Learned estimates of DFT results for materials that may not exist (not first-principles results).

orthorhombic Cu₆InIr₂Os₁₂Ti₁₀ [Pmn2₁, #31] by ML-DFT-r2SCAN → unscreened plasma frequency 2.97 eV
NbIr₃(100)/InS(100) Schottky contact by ML-r2SCAN+rVV10 with HSE06 band edges (remark: this method failed a lab check) → n-SBH 0.36 eV